A lithium atom occupying a strontium lattice site (Li_{Sr}) in monoclinic Sr2ZnBiP in P2_1/m was studied in ML-r²SCAN+rVV10 with HSE06 band edges (remark: further charges may be stable), where its transition level above valence band (+1/0) equals 0.01 eV.
Within ML-r2SCAN meta-GGA, tetragonal KLiZnSbP in P4/nmm is found to have a shear modulus of 22.3 GPa.
Within ML-r2SCAN meta-GGA, a neutral vacancy on the nitrogen sublattice (V_{N}) in orthorhombic Ba3Sr3Ga4N8 in Pnna (N-rich growth conditions) is found to have a formation energy of 2.16 eV.
trigonal Ba2NiAuP2 in P3m1 was studied in ML-r2SCAN meta-GGA, where its bulk modulus equals 69 GPa.
P6/mmm YSi2(11-20) on Pnma Sr2Si(001) was studied in ML-r²SCAN+rVV10 (remark: this method failed a lab check), where its work of separation equals 1.19 J/m².
Within ML-PBEsol + spin-orbit coupling, cubic RbAlZn2 in Im-3 is found to have a phonon-limited resistivity at 300 K of 45.0 μΩ cm.
Within ML-r²SCAN+rVV10 with HSE06 band edges, the indium tantalate (010) (wolframite structure)–molybdenum (110) interface is found to have an electron barrier of 1.18 eV.
GaNbMoO7 in P3m1 was studied in ML-HSE06 hybrid DFT, where its estimated band gap equals 4.06 eV.
Within ML-r2SCAN meta-GGA, orthorhombic CaOsSi2 in Cmcm is found to have an estimated band gap of 0.00 eV.
Within ML-r²SCAN+rVV10, magnesium (0001) (P6_3/mmc) on a NdCd (111) (Pm-3m) substrate (remark: this method failed a lab check) is found to have a work of separation of 1.51 J/m².
amorphous Hf75Fe16Si5Sc4 was studied in ML-r2SCAN meta-GGA (remark: a learned potential made the glass), where its formation energy equals -0.01 eV/atom.
ZrTi8Nb4Ru3 in P2 was studied in ML-r2SCAN meta-GGA, where its plasma frequency equals 3.16 eV.
Within ML-r²SCAN+rVV10 with HSE06 band edges, Se on Fe's site in FeAsSe3 in C2/m (in the growth that favours it most) (remark: further charges may be stable) is found to have a formation energy with Fermi level in mid gap of 0.97 eV.
an orthorhombic CsRbPdSi2(103) slab in Pmma was studied in ML-r²SCAN+rVV10, where its work function equals 2.11 eV.
Within ML-r2SCAN meta-GGA, LaMg4Pt5 in P4/mmm is found to have a plasma frequency of 5.36 eV.
Within ML-r2SCAN meta-GGA, monoclinic PtAg4Au7 in P2/m is found to have a shear modulus of 30.5 GPa.
Within ML-r²SCAN+rVV10 with HSE06 band edges, P-4m2 InGaSb2(001) [zincblende (100)] on F-43m SiC(110) is found to have a valence offset (film less substrate) of 1.62 eV.
Within ML-r²SCAN+rVV10, orthorhombic Cs3In2Sb3 in Cmcm is found to have a bulk modulus of 18.2 GPa.
a-Sc0.52Ti0.48O1.74 was studied in ML-r²SCAN+rVV10 (remark: a learned potential made the glass), where its formation energy equals -3.56 eV/atom.
Within ML-r²SCAN+rVV10 with HSE06 band edges, Te on In's site in In2SiTe in I-42d (remark: further charges may be stable) is found to have a transition level above valence band (0/-1) of 0.56 eV.
tungsten (110) (Im-3m)/bismuth oxyselenide (103) (I4/mmm) was studied in ML-r²SCAN+rVV10 with HSE06 band edges (remark: this method failed a lab check), where its electron barrier equals -0.49 eV.
orthorhombic Ti6MnCo5 in Immm was studied in ML-r2SCAN meta-GGA, where its plasma frequency equals 3.66 eV.
hafnium oxide (110) (Fm-3m) on a ScAlN2 (010) (Pmc2_1) [wurtzite (10-10)] substrate was studied in ML-r²SCAN+rVV10 (remark: this method failed a lab check), where its work of separation equals 2.41 J/m².
a-W0.65N0.24B0.11 was studied in ML-r2SCAN meta-GGA (remark: a learned potential made the glass; the modulus is about 15% above a fully relaxed glass's), where its Young's modulus equals 246 GPa.
Within an ML model of a dielectric-dependent hybrid + spin-orbit coupling, the β-AlGa0.5In0.5O3/β-Al1.5In0.25Ga0.25O3 heterojunction, coherently strained to (−201)-oriented β-Al0.75In0.5Ga0.75O3 (remark: this method failed a lab check) is found to have an electron barrier from the first layer into the second of 0.55 eV.
monoclinic Ba2AuGa in P2_1/m was studied in ML-r2SCAN meta-GGA, where its shear modulus equals 8.7 GPa.
Within ML-r2SCAN meta-GGA, a-Hf0.55Ca0.45O1.55 (remark: a learned potential made the glass) is found to have a static dielectric constant of 16.0.
Within ML-r²SCAN with hybrid band edges, amorphous Si0.6Sc0.4O0.97Ge0.42 on GaN (remark: a learned potential made the glass; this method failed a lab check) is found to have an electron barrier of 2.02 eV.
monoclinic Li3Mg2AuO6 in P2_1 was studied in ML-HSE06 hybrid DFT, where its electronic permittivity equals 4.05.
a triclinic C7H7NO3(010) slab in P-1 was studied in ML-r²SCAN+rVV10, where its surface energy equals 0.15 J/m².
tetragonal RbGd(SeO4)2 in I-4m2 was studied in ML-HSE06 hybrid DFT, where its estimated band gap equals 5.98 eV.
orthorhombic BaMgPb2O6 in Pmc2_1 was studied in ML-r²SCAN+rVV10, where its bulk modulus equals 122 GPa.